These calculated values have been blurred a little, so none is exact

- alpha-Al2O3 (space group R-3c), Ca on Al's site next to a vacancy of Al: approximate hybrid DFT (HSE06) (remark: Ca_Al–v_Al(-1) can rearrange into a lower defect; Ca_Al–v_Al can rearrange into a lower defect) transition level above valence band (-1/-2) 1.7 eV
- wurtzite GaN (space group P6₃mc, No. 186), aluminum at the gallium position next to arsenic at the nitrogen position: approximate hybrid DFT (HSE06) binding energy (positive if they attract) (Al_Ga(0) + As_N(+1) → Al_Ga–As_N(+1)) -0.59 eV
- HfO2 (space group P21/c), Sn migration by the interstitial mechanism, monoclinic, charge 0: approximate DFT (r2SCAN) migration barrier (along [1 0 1]) 1.78 eV
- 4H-SiC, vanadium at the silicon position next to a missing silicon atom: approximate hybrid DFT (HSE06) (remark: vanadium_Si–v_Si can rearrange into a lower defect; v_Si can rearrange into a lower defect) binding energy (positive if they attract) (vanadium_Si(0) + v_Si(-1) → vanadium_Si–v_Si(-1)) 0.86 eV
- monoclinic ZrO₂ (space group P2₁/c, No. 14), nitrogen at the oxygen position next to fluorine at an interstitial site: approximate hybrid DFT (HSE06) (remark: N_O–F_i(0) can rearrange into a lower defect; N_O–F_i can rearrange into a lower defect) transition level above valence band (0/-2) 2.73 eV
- diamond cubic Si (space group Fd-3m), Pt on Si's site next to interstitial Li: approximate hybrid DFT (HSE06) transition level above valence band (0/-1) 0.53 eV
- HfZrO4 (space group Pc), Sc on Hf's site next to Y on Hf's site, an ordered alloy: approximate hybrid DFT (HSE06) (remark: the host may rearrange around Sc_Hf–Y_Hf(+1)) transition level above valence band (+1/0) 0.69 eV